* Ga<sub>2</sub>AsP (110)–HfW<sub>2</sub> interface: ML-r2SCAN meta-GGA interfacial energy 0.50 J/m^2
* Cd<sub>2</sub>SeTe (001)–scandium trialuminide interface: ML-r2SCAN meta-GGA interfacial energy 0.13 J/m^2